{"compound": "Ba6Hf5TiO18", "space_group": "C2/m, no. 12", "method": "ML-r2SCAN", "distance to the next conduction band [eV]": 0.02}
{"compound": "Zn3In2Se6", "space_group": "P3m1", "method": "ML-r2SCAN+rVV10 and r2SCAN", "size of hydrostatic d [pC/N]": 5.82}
{"compound": "Ta6Sb4C3Se5S3", "space_group": "P3m1, no. 156", "method": "ML-r2SCAN+rVV10", "states at Fermi level with spin-orbit coupling [per eV per atom]": 0.222}
{"compound": "TaPtS2O2", "space_group": "R3", "method": "ML-r2SCAN+rVV10", "elastic constant (C11) [GPa]": 156}
{"compound": "In0.4375Ga0.5625As0.9375P0.0625/In0.5Ga0.5As0.75Sb0.25 heterojunction, (001) orientation, at the in-plane lattice constant of GaSb", "method": "ML-HSE06 with spin–orbit coupling", "predicted second layer's gap [eV]": 0.227}
{"compound": "BaTe2", "space_group": "I4/mcm, no. 140", "system": "Sb_Te, in the growth that favours it most", "method": "ML-r2SCAN+rVV10 with HSE06 band edges", "remark": "further charges may be stable", "formation energy with Fermi level at valence band top (charge -1) [eV]": 1.82}
{"compound": "TiIrGe", "space_group": "Ima2, no. 46", "method": "ML-r2SCAN", "plasmonic quality −ε1/ε2 at 633 nm": 0.00}
{"compound": "CuGeS3", "space_group": "C2/m", "method": "ML-r2SCAN+rVV10", "density [g/cm³]": 3.85}
{"compound": "La4IrGeBi", "space_group": "P3m1, no. 156", "method": "ML-r2SCAN", "density [g/cm³]": 7.72}
{"compound": "CaBa3W4O16", "space_group": "P-4", "method": "ML-r2SCAN", "density [g/cm³]": 6.22}
{"compound": "Lu2Ca2GeO7", "space_group": "P-421m", "method": "ML-r2SCAN", "electronic polarisability [Å³ per formula unit]": 18.1}
{"compound": "W2Ir2PdB5", "space_group": "Imm2, no. 44", "method": "ML-r2SCAN", "universal anisotropy index": 0.193}